## Cu2As4S3Cl2 bilayer
ML-r²SCAN+rVV10 results
remark: this method failed a lab check
work of separation: 0.351 J/m²

## RhPb/O-terminated diamond(111)
ML-r²SCAN with HSE06 band edges results
remark: this method failed a lab check
Schottky barrier Φ_n: 4.07 eV

## AgNi2Zn (P4/mmm)
ML-r2SCAN meta-GGA results
B_0: 152 GPa

## a-Ge19Sb15Se66 (at.%)
ML-r2SCAN meta-GGA results
remark: a learned potential made the glass
static dielectric constant ε_0: 12.3

## polonium dioxide (PoO2) (P31m)
ML-HSE06 hybrid DFT results
static ε_r: 47.6

## SrPr2Rh2O7 (Cmc2_1)
ML-r²SCAN+rVV10 results
remark: 4f levels left out
predicted bandgap: 0.69 eV

## a-Si0.56Mg0.44O0.985N0.383
ML-r2SCAN meta-GGA results
remark: a learned potential made the glass
formation energy per atom: -2.36 eV/atom

## lead(111) on calcium titanate (001)
ML-r²SCAN+rVV10 with HSE06 band edges results
Schottky barrier Φ_n: 0.29 eV

## YAgThTe4 (P31m)
ML-r2SCAN meta-GGA results
B_0: 21.6 GPa

## Fm-3m Cs2PtCl6(100) on Fm-3m Cs2PbCl6(110)
ML-r²SCAN+rVV10 with HSE06 band edges results
valence-band edge of Cs2PtCl6 above that of Cs2PbCl6: 1.29 eV

## Ba3Bi2Se6(31-1) surface (C2/m)
ML-r²SCAN+rVV10 results
E_surf: 0.39 J/m²

## Hf3RuGa2 (P4/mmm)
ML-r2SCAN meta-GGA results
B_0: 147 GPa

## W2B on 4H-SiC(0001)
ML-r²SCAN with HSE06 band edges results
remark: this method failed a lab check
Schottky barrier Φ_n: 1.23 eV

## a-Al0.9Si0.1O1.55–SiGe interface
ML-r²SCAN with hybrid band edges results
remark: a learned potential made the glass; this method failed a lab check
conduction-band offset ΔE_c (Al0.9Si0.1O1.55 minus SiGe): 2.19 eV

## trititanium aluminide in contact with a-SiO2
ML-r2SCAN meta-GGA results
remark: a learned potential made the glass
ideal work of separation with unrelaxed surfaces: 2.41 J/m²

## AuTaTe2 (P63mc)
ML-r²SCAN+rVV10 results
B_0: 83 GPa